Machine-learning estimates, not calculations

{"formula": "HfSiO4", "sg": "I41/amd", "case": "nearest-neighbor pair of a Ge_Si substitution and a gallium atom occupying an oxygen site", "xc": "surrogate HSE06", "remark": "shallow levels aren't counted", "transition level above valence band (+5/+3) [eV]": 1.5}
{"formula": "monoclinic Ga2O3", "case": "nearest-neighbor pair of Na on the Ga site and a Cl atom occupying an O site", "xc": "ML-HSE06", "remark": "shallow levels aren't counted", "transition level above valence band (+1/0) [eV]": 0.95}
{"formula": "w-AlN", "case": "Ga_N-Sn_Al complex", "xc": "ML-HSE06", "remark": "shallow levels aren't counted", "transition level above valence band (+2/+1) [eV]": 1.64}
{"formula": "bulk hexagonal BN", "case": "substitutional Mo on the B site next to substitutional Hf on the B site", "xc": "ML-HSE06", "remark": "shallow levels aren't counted", "transition level above valence band (+2/+1) [eV]": 2.26}